Estimates, from a fitted model

Columns: ML-estimated Debye temperature [K]; ML-estimated hardness [GPa]
Zr4Mn2O | 307 7.2
IrPd2As2 | 242 4.62
Be7Sc3 | 694 7.7
Nb20.196Ta0.204Ru5.7Ge3.9 | 406 9.7
Na2HgBr4 | 123 0.317
TaNi2Be | 331 7.5
Ni0.7Pt0.3 | 352 1.60
MgGa4As12 | 292 4.84
As9SiMo4 | 412 8.3
EuNiSi3 | 403 7.3
Sm4CdCo | 187 2.25
K2Ti2Sb2O | 194 2.97
Fe6.93Ni0.07C | 414 7.6
ZnCa3Ni3 | 302 3.13
CeSrTe3 | 175 1.64
GePrNi | 253 4.56